{"compound": "In2Ga2Sb3P", "space_group": "P-4m2", "system": "titanium-on-gallium substitution (TiGa), at the allowed chemical potentials that minimize its formation energy", "method": "ML-r²SCAN+rVV10 with HSE06 band edges", "remark": "further charges may be stable", "ΔEf(q = -1) with the Fermi energy at the VBM [eV]": 2.37}
{"compound": "TiNiIrGa", "space_group": "F-43m", "system": "missing titanium atom (VTi), at the allowed chemical potentials that minimize its formation energy", "method": "ML-r²SCAN with HSE06 band edges", "remark": "further charges may be stable", "ΔEf(q = -1) with the Fermi energy at the VBM [eV]": 2.41}
{"compound": "Ca2CdWO6", "space_group": "P21/c", "system": "dysprosium-on-cadmium substitution (DyCd), at the allowed chemical potentials that minimize its formation energy", "method": "ML-r²SCAN with HSE06 band edges", "remark": "further charges may be stable", "ΔEf(q = -1) with the Fermi energy at the VBM [eV]": 5.67}
{"compound": "SrMg2As2", "space_group": "P-3m1", "system": "lithium-on-magnesium substitution (LiMg), at the allowed chemical potentials that minimize its formation energy", "method": "ML-r²SCAN+rVV10 with HSE06 band edges", "remark": "further charges may be stable", "ΔEf(q = -1) with the Fermi energy at the VBM [eV]": 1.00}
{"compound": "Ge2V2O7", "space_group": "P21/c", "system": "antisite vanadium on the germanium sublattice, at the allowed chemical potentials that minimize its formation energy", "method": "ML-r²SCAN with HSE06 band edges", "remark": "further charges may be stable", "ΔEf(q = -1) with the Fermi energy at the VBM [eV]": 3.45}
{"compound": "LaSiP3", "space_group": "P21/c", "system": "O on P's site, in the growth that favours it most", "method": "ML-r²SCAN with HSE06 band edges", "remark": "further charges may be stable", "ΔEf(q = -1) with the Fermi energy at the VBM [eV]": 3.35}
{"compound": "MgCuP", "space_group": "Pnma", "system": "O on P's site, in the growth that favours it most", "method": "ML-r²SCAN with HSE06 band edges", "remark": "further charges may be stable", "ΔEf(q = -1) with the Fermi energy at the VBM [eV]": 3.71}
{"compound": "ZnSnF6", "space_group": "R-3", "system": "sulfur-on-fluorine substitution (SF), at the allowed chemical potentials that minimize its formation energy", "method": "ML-r²SCAN with HSE06 band edges", "remark": "further charges may be stable", "ΔEf(q = -1) with the Fermi energy at the VBM [eV]": 7.59}
{"compound": "MgSe2O5", "space_group": "Pbcn", "system": "lithium-on-magnesium substitution (LiMg), at the allowed chemical potentials that minimize its formation energy", "method": "ML-r²SCAN with HSE06 band edges", "remark": "further charges may be stable", "ΔEf(q = -1) with the Fermi energy at the VBM [eV]": 1.97}
{"compound": "KCa4(BO3)3", "space_group": "Ama2", "system": "germanium-on-boron substitution (GeB), at the allowed chemical potentials that minimize its formation energy", "method": "ML-r²SCAN with HSE06 band edges", "remark": "further charges may be stable", "ΔEf(q = -1) with the Fermi energy at the VBM [eV]": 5.39}
{"compound": "RbZnP", "space_group": "P4/nmm", "system": "gold-on-zinc substitution (AuZn), at the allowed chemical potentials that minimize its formation energy", "method": "ML-r²SCAN with HSE06 band edges", "remark": "further charges may be stable", "ΔEf(q = -1) with the Fermi energy at the VBM [eV]": 1.28}
{"compound": "GaAlAs2", "space_group": "R3m", "system": "Mg on Al's site, in the growth that favours it most", "method": "ML-r²SCAN with HSE06 band edges", "remark": "further charges may be stable", "ΔEf(q = -1) with the Fermi energy at the VBM [eV]": 1.25}
{"compound": "Cs2GeSe3", "space_group": "P-1", "system": "nitrogen-on-selenium substitution (NSe), at the allowed chemical potentials that minimize its formation energy", "method": "ML-r²SCAN+rVV10 with HSE06 band edges", "remark": "further charges may be stable", "ΔEf(q = -1) with the Fermi energy at the VBM [eV]": 4.29}
{"compound": "layered perovskite BaLa2In2O7", "system": "interstitial hydrogen (H_i), at the allowed chemical potentials that minimize its formation energy", "method": "ML-r²SCAN with HSE06 band edges", "remark": "further charges may be stable", "ΔEf(q = -1) with the Fermi energy at the VBM [eV]": 4.67}
{"compound": "SrLaAsS", "space_group": "R3m", "system": "selenium-on-sulfur substitution (SeS), at the allowed chemical potentials that minimize its formation energy", "method": "ML-r²SCAN+rVV10 with HSE06 band edges", "remark": "further charges may be stable", "ΔEf(q = -1) with the Fermi energy at the VBM [eV]": 2.01}
{"compound": "Pa2GeO6", "space_group": "P-1", "system": "Cl on O's site, in the growth that favours it most", "method": "ML-r²SCAN with HSE06 band edges", "remark": "further charges may be stable", "ΔEf(q = -1) with the Fermi energy at the VBM [eV]": 5.17}
{"compound": "CaIn2O4", "space_group": "I-4", "system": "lanthanum-on-calcium substitution (LaCa), at the allowed chemical potentials that minimize its formation energy", "method": "ML-r²SCAN+rVV10 with HSE06 band edges", "remark": "further charges may be stable", "ΔEf(q = -1) with the Fermi energy at the VBM [eV]": 4.83}
{"compound": "SrCO3", "space_group": "C2/m", "system": "missing carbon atom (VC), at the allowed chemical potentials that minimize its formation energy", "method": "ML-r²SCAN with HSE06 band edges", "remark": "further charges may be stable", "ΔEf(q = -1) with the Fermi energy at the VBM [eV]": 6.26}
{"compound": "barium tetragermanate-type BaSi4O9", "space_group": "P321", "system": "carbon-on-oxygen substitution (CO), at the allowed chemical potentials that minimize its formation energy", "method": "ML-r²SCAN with HSE06 band edges", "remark": "further charges may be stable", "ΔEf(q = -1) with the Fermi energy at the VBM [eV]": 7.69}
{"compound": "Na2LiPaS4", "space_group": "P2/m", "system": "nitrogen-on-sulfur substitution (NS), at the allowed chemical potentials that minimize its formation energy", "method": "ML-r²SCAN with HSE06 band edges", "remark": "further charges may be stable", "ΔEf(q = -1) with the Fermi energy at the VBM [eV]": 3.32}
{"compound": "Cd2Ge2As3P", "space_group": "C2", "system": "oxygen-on-arsenic substitution (OAs), at the allowed chemical potentials that minimize its formation energy", "method": "ML-r²SCAN with HSE06 band edges", "remark": "further charges may be stable", "ΔEf(q = -1) with the Fermi energy at the VBM [eV]": 2.54}
{"compound": "GeC", "space_group": "F-43m", "system": "phosphorus-on-germanium substitution (PGe), at the allowed chemical potentials that minimize its formation energy", "method": "ML-r²SCAN with HSE06 band edges", "remark": "further charges may be stable", "ΔEf(q = -1) with the Fermi energy at the VBM [eV]": 4.16}
{"compound": "BiGaTeO6", "space_group": "P312", "system": "F on O's site, in the growth that favours it most", "method": "ML-r²SCAN with HSE06 band edges", "remark": "further charges may be stable", "ΔEf(q = -1) with the Fermi energy at the VBM [eV]": 3.55}
{"compound": "MnFe2S4", "space_group": "I-4", "system": "oxygen-on-sulfur substitution (OS), at the allowed chemical potentials that minimize its formation energy", "method": "ML-r²SCAN with HSE06 band edges", "remark": "further charges may be stable", "ΔEf(q = -1) with the Fermi energy at the VBM [eV]": 3.38}
{"compound": "CaSiO3", "space_group": "C2/c", "system": "silicon self-interstitial (Si_i), at the allowed chemical potentials that minimize its formation energy", "method": "ML-r²SCAN with HSE06 band edges", "remark": "further charges may be stable", "ΔEf(q = -1) with the Fermi energy at the VBM [eV]": 9.98}
{"compound": "YCuTeS", "space_group": "P21/c", "system": "nitrogen-on-sulfur substitution (NS), at the allowed chemical potentials that minimize its formation energy", "method": "ML-r²SCAN with HSE06 band edges", "remark": "further charges may be stable", "ΔEf(q = -1) with the Fermi energy at the VBM [eV]": 2.35}
{"compound": "Ga8As7P", "space_group": "F-43m", "system": "interstitial hydrogen (H_i), at the allowed chemical potentials that minimize its formation energy", "method": "ML-r²SCAN with HSE06 band edges", "remark": "further charges may be stable", "ΔEf(q = -1) with the Fermi energy at the VBM [eV]": 3.15}
{"compound": "BaZn(BO3)F", "space_group": "P-6", "system": "germanium-on-boron substitution (GeB), at the allowed chemical potentials that minimize its formation energy", "method": "ML-r²SCAN with HSE06 band edges", "remark": "further charges may be stable", "ΔEf(q = -1) with the Fermi energy at the VBM [eV]": 5.74}
{"compound": "wurtz-kesterite Ag2CdSnS4", "system": "germanium-on-tin substitution (GeSn), at the allowed chemical potentials that minimize its formation energy", "method": "ML-r²SCAN with HSE06 band edges", "remark": "further charges may be stable", "ΔEf(q = -1) with the Fermi energy at the VBM [eV]": 2.27}
{"compound": "YVO4", "space_group": "P21/c", "system": "Y on V's site, in the growth that favours it most", "method": "ML-r²SCAN with HSE06 band edges", "remark": "further charges may be stable", "ΔEf(q = -1) with the Fermi energy at the VBM [eV]": 6.46}
{"compound": "Zn4Te3Se", "space_group": "P-43m", "system": "antisite selenium on the zinc sublattice (SeZn), at the allowed chemical potentials that minimize its formation energy", "method": "ML-r²SCAN+rVV10 with HSE06 band edges", "remark": "further charges may be stable", "ΔEf(q = -1) with the Fermi energy at the VBM [eV]": 3.67}
{"compound": "Sr2GeAs2", "space_group": "P21/c", "system": "silicon-on-arsenic substitution (SiAs), at the allowed chemical potentials that minimize its formation energy", "method": "ML-r²SCAN+rVV10 with HSE06 band edges", "remark": "further charges may be stable", "ΔEf(q = -1) with the Fermi energy at the VBM [eV]": 1.85}